Estimates, from a fitted model

For each compound: ML-estimated formation enthalpy [eV/atom]; ML-estimated hardness [GPa]; ML-estimated Debye temperature [kelvins]
CdSb<sub>2</sub>, -0.03, 1.87, 170
Cu<sub>0.4</sub>Ni<sub>0.6</sub>AsO<sub>5.5</sub>H<sub>4</sub>, -1.19, 3.24, 440
Cs8SnRu3Cl24, -1.58, 1.12, 130
Li5Ge3, -0.33, 3.08, 390
Cu<sub>0.92</sub>Co<sub>0.5175</sub>Ni<sub>1.5525</sub>S<sub>4</sub>, -0.45, 3.89, 350
GaPt<sub>4</sub>Ce, -0.87, 5.8, 240
AlMgSb<sub>2</sub>H<sub>25</sub>O<sub>20</sub>, -1.32, 0.72, 430
Cd<sub>2</sub>Ce, -0.35, 1.69, 180
Dy<sub>2</sub>SbO<sub>2</sub>, -2.89, 4.53, 240
AuRbTe<sub>2</sub>O<sub>8</sub>, -1.05, 4.65, 260
TiFe2Ge, -0.46, 8.4, 570
Ru<sub>3</sub>Sn, 0.02, 5.2, 340
Re<sub>3</sub>BaCl<sub>14</sub>N<sub>3</sub>, -0.85, 1.22, 140
cesium tetrabromogallate (CsGaBr<sub>4</sub>), -1.50, 0.58, 120
In<sub>2</sub>Os, 0.01, 4.33, 290
K4VFeB8O18, -2.52, 5.7, 450